Neural-network predictions for materials that may not exist (not calculations)

According to ML-r2SCAN+rVV10 with HSE06 band edges, a LaCuO3 (10-14) contact to Y2MoO6 (010) (remark: this method failed a lab check) has an n-type barrier height of 1.6 eV.
At the ML-r2SCAN+rVV10 with HSE06 band edges level, a TaC (100) contact to CuAlS2 (110), coincidence cell 2 (remark: this method failed a lab check) shows an n-type barrier height of 1.6 eV.
According to ML-r2SCAN+rVV10 with HSE06 band edges, a LaB6 (111) contact to trigonal GeO2 (10-11) (remark: this method failed a lab check) has an n-type barrier height of 0.7 eV.
According to ML-r2SCAN+rVV10 with HSE06 band edges, a TaC (100) contact to NiCl2 (0001) (remark: this method failed a lab check) has an n-type barrier height of 1.0 eV.
At the ML-r2SCAN+rVV10 with HSE06 band edges level, a NbAs (001) contact to BaSe3 (100) (remark: this method failed a lab check) shows an n-type barrier height of 1.1 eV.
According to ML-r2SCAN+rVV10 with HSE06 band edges, P63/mmc Hf(10-10) on P41212 SiO2(101) (remark: this method failed a lab check) has an n-type barrier height of 2.2 eV.
At the ML-r2SCAN+rVV10 with HSE06 band edges level, a CoGa3 (100) contact to CuGaS2 (110) (remark: this method failed a lab check) shows an n-type barrier height of 1.1 eV.
At the ML-r2SCAN+rVV10 with HSE06 band edges level, a HfRu (110) contact to As2S3 (010) (remark: this method failed a lab check) shows an n-type barrier height of 1.5 eV.